Estimates, from a fitted model

Furthermore, AgHgPS₃ exhibits an ML-estimated band gap of 1.69 eV. Furthermore, Mg₂Mn₂SiO₄F₆ exhibits an ML-estimated hardness of 6.6 GPa. Furthermore, H₄BrClO₄ exhibits an ML-estimated highest phonon frequency of 3128 cm⁻¹. Furthermore, Sn₂O₁.₉₅S₀.₀₅ exhibits an ML-estimated highest phonon frequency of 473 cm⁻¹. Furthermore, Nb₀.₇₉Ni₀.₂₁O₃Te exhibits an ML-estimated elastic constant C12 of 28.0 gigapascals. Furthermore, Pb₀.₆₆Ge₀.₃₄S exhibits an ML-estimated effective electron mass of 0.391 m0. Furthermore, NbZrN3 exhibits an ML-estimated band gap of 1.53 eV. Furthermore, TeN₂S₂ exhibits an ML-estimated thermal conductivity of 1.65 W/mK. Furthermore, Ba₁.₇₂₄H₂.₄₄₇Br₀.₈₉Cl₀.₁₁ exhibits an ML-estimated band gap of 3.18 eV. Furthermore, In₃SbBr₆ exhibits an ML-estimated band gap of 2.88 eV. Furthermore, BiEr₂BrS₄ (#123) exhibits an ML-estimated c-axis lattice constant of 11.34 Å. Furthermore, K₀.₂Cs₀.₈Os₂O₆ exhibits an ML-estimated polycrystalline bulk modulus of 136 GPa. Furthermore, TlScTeSe₂ (#166) exhibits an ML-estimated band gap of 0.07 eV. Furthermore, Na₃AlN₂ exhibits an ML-estimated polycrystalline bulk modulus of 64 GPa. Furthermore, ScBr₃ exhibits an ML-estimated dielectric constant of 7.4. Furthermore, NaMgN exhibits an ML-estimated linear thermal expansion coefficient of 16 ppm/°C.